Formula, Method, Remark, φ_Bn [eV]
CdTe (001) covered by PtCoO₂, ML-r²SCAN with HSE06 band edges, this method failed a lab check, 0.66
GaN (000-1) covered by CuSe₂, ML-r²SCAN with HSE06 band edges, this method failed a lab check, 2.22
InGaAs₂ (001) covered by Pt₃Zn, ML-r²SCAN with HSE06 band edges, this method failed a lab check, 0.04
Ge (111) covered by Y₂Au, ML-r²SCAN with HSE06 band edges, this method failed a lab check, 0.34
"Si (001) covered by TiZn₃, with segregated Ti", ML-r²SCAN with HSE06 band edges, this method failed a lab check, 0.30
LaPb3 on ZnTe(110), ML-r²SCAN with HSE06 band edges, this method failed a lab check, 0.90
H-terminated diamond (001) covered by LaTe, ML-r²SCAN with HSE06 band edges, this method failed a lab check, 4.26
3C-SiC (001) covered by Sc₃CoC₄, ML-r²SCAN with HSE06 band edges, this method failed a lab check, 0.27
Cd₂SeTe (001) covered by ScIn₃, ML-r²SCAN with HSE06 band edges, this method failed a lab check, -0.29
AlN (0001) covered by YCu₅, ML-r²SCAN with HSE06 band edges, this method failed a lab check, 2.77
AlN (000-1) covered by Ni₃Sn₄, ML-r²SCAN with HSE06 band edges, this method failed a lab check, 3.05
H-terminated diamond (001) covered by ScCu₂Ga, ML-r²SCAN with HSE06 band edges, this method failed a lab check, 4.66
SiGe (001) covered by LaNi₃, ML-r²SCAN with HSE06 band edges, this method failed a lab check, 0.45
GaN (0001) covered by Gd₃Si₅, ML-r²SCAN with HSE06 band edges, this method failed a lab check; 4f levels left out, 0.60
TaIr3 on 6H-SiC(000-1), ML-r²SCAN with HSE06 band edges, this method failed a lab check, 0.89
Nb3Sn on diamond(111), ML-r²SCAN with HSE06 band edges, this method failed a lab check, 4.01
AlN (10-10) covered by PdZn, ML-r²SCAN with HSE06 band edges, this method failed a lab check, 3.13
GaAs (110) covered by ReO₃, ML-r²SCAN with HSE06 band edges, this method failed a lab check, 0.86
In₂AsP (001) covered by ZrAl₃, ML-r²SCAN with HSE06 band edges, this method failed a lab check, -0.14
Si (001) covered by NbNi₃, ML-r²SCAN with HSE06 band edges, this method failed a lab check, 0.50
Ge (111) covered by YSi, ML-r²SCAN with HSE06 band edges, this method failed a lab check, 0.47
Hf3Rh5 on SiGe(110), ML-r²SCAN with HSE06 band edges, this method failed a lab check, 0.70
SiGe (110) covered by Nb₅Si₃, ML-r²SCAN with HSE06 band edges, this method failed a lab check, 0.58
IrGa on 3C-SiC(001), ML-r²SCAN with HSE06 band edges, this method failed a lab check, 0.75